Machine-learning estimates, not calculations

estimated HSE06 gives a nearest-neighbor pair of the carbon vacancy and tungsten on the silicon site in 4H-SiC (remark: shallow levels aren't counted) a ε(-1/-2) measured down from the conduction band edge of 0.22 eV.

surrogate r2SCAN gives F_int in Ta in Im-3m (bcc) a migration enthalpy of 0.62 eV.

ML-predicted HSE06 predicts that Be on Si's site next to Li on Si's site in zircon (ZrSiO4) has a binding energy (attraction positive) for Be_Si(-2) + Li_Si(-1) → Be_Si–Li_Si(-3) of 0.06 eV.

ML-HSE06 predicts that the first-neighbour pair formed by the O-on-C substitution and interstitial C in diamond (remark: shallow levels aren't counted) has a ε(+2/+1) referenced to the valence band edge of 0.31 eV.

ML-estimated HSE06 predicts that a nearest-neighbor pair of silicon in place of one oxygen atom and phosphorus replacing a zirconium atom in monoclinic ZrO2 in P21/c has a stabilization energy of the pair in P_Zr(+1) + Si_O(+2) → P_Zr–Si_O(+3) of 2.84 eV.

surrogate HSE06 gives Sn on Ti's site next to interstitial Ni in rutile TiO2 a binding energy, neutral complex from neutral partners of 0.03 eV.

ML-estimated HSE06 predicts that As on the O site paired with a missing O atom in beta-Ga2O3 in C2/m (remark: shallow levels aren't counted) has a +7/+5 charge-state transition energy above the VBM of 0.45 eV.

ML-estimated HSE06 predicts that the O_i defect next to Fe at an interstitial site in β-Si3N4 in P63/m (remark: shallow levels aren't counted) has a thermodynamic charge transition level (0/-1) from the valence band of 2.4 eV.

surrogate HSE06 gives C_int carrying total charge +4 in Al2O3 in C2/m (θ-phase) an energy barrier for diffusion (excluding formation) of 1.71 eV.

surrogate HSE06 gives the Li_Hf-Ti_Hf pair in monoclinic HfO2 a charge-conserving binding energy for Li_Hf(-1) + Ti_Hf(0) → Li_Hf–Ti_Hf(-1) of 0.42 eV.

surrogate HSE06 gives a Si atom occupying a Hf site beside Mg substituting for Hf in hafnon, HfSiO4 a pair binding energy at total charge -1 of 0.76 eV.

ML-HSE06 gives interstitial F next to interstitial F in zinc-blende InP in F-43m a fixed-charge binding energy for F_i(-1) + F_i(+1) → F_i–F_i(0) of 1.11 eV.

ML-predicted HSE06 gives diffusing Sn interstitials with charge +2 in CaF2 (fluorite-type) a kinetic barrier to long-range diffusion of 1.81 eV.

estimated HSE06 predicts that a nearest-neighbor pair of Ti in place of one B atom and an O atom occupying a N site in hexagonal BN has a binding energy (positive if they attract) (O_N(-1) + Ti_B(-1) → O_N–Ti_B(-2)) of 2.35 eV.

ML-HSE06 predicts that the Mg-on-Si substitution directly beside the Nb-on-Si substitution in Si2N2O in Cmc21 has a complex binding energy with E_F at the conduction band's bottom of -1.11 eV.

surrogate HSE06 predicts that substitutional Ga on the Hf site in the first coordination shell of Zn occupying one Zr site in Hf0.5Zr0.5O2 in hafnia's polar orthorhombic form, with Hf and Zr in alternate (001) planes (remark: shallow levels aren't counted) has an energy of the 0/-1 transition above the valence band top of 1.07 eV.